Estimated by a model fitted to DFT

crystal  symmetry  case  functional  result
monoclinic ZrO2  P21/c  F on O's site next to interstitial K  ML-predicted HSE06 hybrid DFT  Eb (positive if bound) for (F_O–K_i)^0 from F_O^0 + K_i^0 0.43 eV
gallium arsenide GaAs  -  potassium-boron pair (K_i–B_Ga)  surrogate HSE06 hybrid DFT  Eb (positive if bound) for (B_Ga–K_i)^+ from B_Ga^0 + K_i^+ -0.06 eV
C  Fd-3m, cubic  scandium-arsenic pair (ScC–AsC)  estimated HSE06 hybrid DFT  Eb (positive if bound) for neutral pair from neutral constituents 3.84 eV
aluminum arsenide AlAs  -  fluorine-vacancy pair (F_i–V_As)  ML-predicted HSE06 hybrid DFT  Eb (positive if bound) for neutral pair from neutral constituents 2.89 eV
bixbyite In2O3  Ia-3, cubic  tungsten-hafnium pair (WIn–HfIn)  surrogate HSE06 hybrid DFT  Eb (positive if bound) for EF at the CBM -0.53 eV
ordered Hf0.5Zr0.5O2  Pc, monoclinic  silicon-potassium pair (SiHf–KZr), an ordered alloy  ML-HSE06 hybrid DFT  Eb (positive if bound) for EF at the CBM -0.12 eV
zinc oxide ZnO  -  vacancy-carbon pair (VZn–CZn)  estimated HSE06 hybrid DFT  Eb (positive if bound) for (C_Zn–V_Zn)^0 from C_Zn^2+ + V_Zn^2- 2.7 eV
wurtzite BeO  -  iron-boron pair (Fe_i–B_Be)  ML-estimated HSE06 hybrid DFT  Eb (positive if bound) for neutral pair from neutral constituents 2.03 eV